{"compound": "monoclinic Ca3In2P4", "space_group": "C2/c", "method": "ML-r²SCAN", "energy of formation [eV per atom]": -1.0}
{"compound": "Ca8PNCl10", "space_group": "P-1", "method": "ML-r2SCAN+rVV10", "energy of formation [eV per atom]": -2.5}